Crystal  Symmetry  Method  Remark  Result
(ZnO)0.693(Ga2O3)0.136(SnO2)0.17 glass  -  ML-r2SCAN meta-GGA  a learned potential made the glass  static dielectric constant 13.1
PbHfCl6  P4_2/m  ML-r2SCAN+rVV10  -  predicted band gap 3.88 eV